Estimates for ideal, clean interfaces

C2/m TaAs2(20-1) on Fm-3m Au(100) by ML-r2SCAN+rVV10 → work per unit area to separate the interface into two free surfaces 1.9 J/m2
Ru(10-11) [P6<sub>3</sub>/mmc]/YGa<sub>2</sub>(0001) [P6/mmm] interface by ML-r2SCAN+rVV10 → work per unit area to separate the interface into two free surfaces 3.66 J/m2
BaNb<sub>7</sub>O<sub>9</sub>(001) [P4/mmm]/Cu<sub>3</sub>TaTe<sub>4</sub>(100) [P-43m] interface by ML-r2SCAN+rVV10 (remark: this method failed a lab check: work of separation) → work per unit area to separate the interface into two free surfaces 1.02 J/m2
ZrC(100) [Fm-3m]/Ta<sub>5</sub>Si<sub>3</sub>(110) [I4/mcm] interface by ML-r2SCAN+rVV10 → work per unit area to separate the interface into two free surfaces 3.06 J/m2
Cd(0001) on Sc<sub>2</sub>Si<sub>2</sub>O<sub>7</sub>(110) by ML-r2SCAN+rVV10 (remark: this method failed a lab check: a work of adhesion's change between two substrates) → reversible work per unit area to separate the interface into two free surfaces 0.45 J/m2
SrPd<sub>5</sub>(0001) [P6/mmm]/Th(111) [Fm-3m] interface by ML-r2SCAN+rVV10 → work per unit area to separate the interface into two free surfaces 4.31 J/m2
Pnma CoB(001) on Pm-3n Mo3Ge(110) by ML-r2SCAN+rVV10 → work per unit area to separate the interface into two free surfaces 4.78 J/m2
Zr<sub>2</sub>Si(211) [I4/mcm]/V<sub>3</sub>Sb(110) [Pm-3n] interface by ML-r2SCAN+rVV10 → work per unit area to separate the interface into two free surfaces 4.17 J/m2
AgCd<sub>2</sub>GaS<sub>4</sub>(010) [Pmn2<sub>1</sub>]/BeTe(111)B [F-43m] interface by ML-r2SCAN+rVV10 → work per unit area to separate the interface into two free surfaces 0.81 J/m2
Sc(0001) on Nb2C(0001) (anti-CdI2 structure) by ML-r2SCAN+rVV10 (remark: this method has passed no lab check, and failed one on pairs that react) → reversible work per unit area to separate the interface into two free surfaces 3.93 J/m2
InAs(100) [F-43m]/CaHCl(001) [P4/nmm] interface by ML-r2SCAN+rVV10 → work per unit area to separate the interface into two free surfaces 0.21 J/m2
ZrSiS(001) [P4/nmm]/Hf<sub>2</sub>N<sub>2</sub>S(01-11) [P-3m1] interface by ML-r2SCAN+rVV10 (remark: this method failed a lab check: work of separation) → work per unit area to separate the interface into two free surfaces 1.01 J/m2
TiSi<sub>2</sub>(010) [Cmcm]/ScRh<sub>3</sub>(100) [Pm-3m] interface by ML-r2SCAN+rVV10 → work per unit area to separate the interface into two free surfaces 5.39 J/m2
CoSn(0001) [P6/mmm]/ZnV<sub>2</sub>O<sub>6</sub>(10-1) [C2/m] interface by ML-r2SCAN+rVV10 (remark: this method failed a lab check: work of separation) → work per unit area to separate the interface into two free surfaces 1.25 J/m2
ZrSi<sub>2</sub>(021) [Cmcm]/Pt<sub>2</sub>Si(100) [I4/mmm] interface by ML-r2SCAN+rVV10 → work per unit area to separate the interface into two free surfaces 3.01 J/m2
P4/mmm MnGa(001) on Fm-3m GeTe(100) by ML-r2SCAN+rVV10 (remark: this method failed a lab check: work of separation) → work per unit area to separate the interface into two free surfaces 2.17 J/m2
ThNi<sub>2</sub>(10-10) [P6/mmm]/Cr<sub>5</sub>B<sub>3</sub>(101) [I4/mcm] interface by ML-r2SCAN+rVV10 → work per unit area to separate the interface into two free surfaces 4.95 J/m2
P-3m1 BaMg2Bi2(10-11) on Pnma NdScO3(001) by ML-r2SCAN+rVV10 → work per unit area to separate the interface into two free surfaces 0.97 J/m2
NiSi(001) [Pnma]/Ac(110) [Fm-3m] interface by ML-r2SCAN+rVV10 → work per unit area to separate the interface into two free surfaces 2.64 J/m2
I41/amd MoB(001) on P63/mmc TiSe(10-10) by ML-r2SCAN+rVV10 → work per unit area to separate the interface into two free surfaces 2.28 J/m2
Nb<sub>3</sub>B<sub>2</sub>(100) [P4/mbm]/Mg(0001) [P6<sub>3</sub>/mmc] interface by ML-r2SCAN+rVV10 → work per unit area to separate the interface into two free surfaces 2.35 J/m2
CuS(0001) [P6<sub>3</sub>/mmc]/SnO<sub>2</sub>(110) [P4<sub>2</sub>/mnm] interface by ML-r2SCAN+rVV10 (remark: this method failed a lab check: work of separation) → work per unit area to separate the interface into two free surfaces 1.04 J/m2
Cu<sub>3</sub>Ge(001) [Pmmn]/YGe<sub>3</sub>(001) [Cmcm] interface by ML-r2SCAN+rVV10 → work per unit area to separate the interface into two free surfaces 1.93 J/m2
Ru(0001) on AlN(10−10) by ML-r2SCAN+rVV10 (remark: this method failed its lab check) → reversible work per unit area to separate the interface into two free surfaces 2.7 J/m2